Estimates for ideal, clean interfaces

ML-estimated r2SCAN+rVV10 gives Pm-3m Cu3Au(100) on P-3m1 MgO2H2(0001) (remark: this method failed a lab check: work of separation) a work of separation of 0.45 J/m². ML-estimated r2SCAN+rVV10 gives Fm-3m HoS(100) on top of Pmmn CuTe(001) a work of separation of 0.88 J/m². ML-estimated r2SCAN+rVV10 gives P63/mmc NiSb(0001) on top of Fm-3m Rh(100) a work of separation of 4.22 J/m². ML-estimated r2SCAN+rVV10 gives Pm-3n W(100) on top of I4/mcm Co2B(211) a work of separation of 5.22 J/m². ML-estimated r2SCAN+rVV10 predicts that Fm-3m Co(111) on top of P-3m1 PtTe2(0001) has a work of separation of 1.75 J/m². ML-estimated r2SCAN+rVV10 predicts that Fm-3m Ag(110) on top of R-3m KYS2(0001) (remark: this method failed a lab check: work of separation) has a work of separation of 0.3 J/m². ML-estimated r2SCAN+rVV10 gives Fd-3m MgCu2(111) on top of F-43m AlSb(111)A (remark: this method failed a lab check: work of separation) a work of separation of 1.81 J/m². ML-estimated r2SCAN+rVV10 predicts that Pm-3m LaPb3(100) on top of R-3m PtTe(0001) has a work of separation of 1.28 J/m². ML-estimated r2SCAN+rVV10 gives P63/mmc Dy(10-10) on top of I4/mmm TiAl3(112) a work of separation of 2.39 J/m². ML-estimated r2SCAN+rVV10 predicts that P-3m1 PtTe2(0001) on top of Fm-3m NdS(100) has a work of separation of 0.84 J/m². ML-estimated r2SCAN+rVV10 gives Pm-3m HoHg(100) on P63/mmc Tm(10-11) a work of separation of 2.58 J/m². ML-estimated r2SCAN+rVV10 gives P63/mcm Mn5Ge3(10-10) on top of P6/mmm VB2(10-11) a work of separation of 2.73 J/m². ML-estimated r2SCAN+rVV10 predicts that Fm-3m Cu(100) on top of Pca21 ZrO2(210) (remark: this method failed a lab check: work of separation) has a work of separation of 1.2 J/m². ML-estimated r2SCAN+rVV10 predicts that Pnma IrGe(001) on top of Cmcm HfGe2(010) has a work of separation of 2.94 J/m². ML-estimated r2SCAN+rVV10 gives Fm-3m Ni(111) on C2/c SrSiO3(10-1) (remark: this method failed a lab check: work of separation) a work of separation of 0.8 J/m². ML-estimated r2SCAN+rVV10 predicts that Immm V3B4(001) on top of P63/mmc PtSb(10-10) has a work of separation of 2.85 J/m².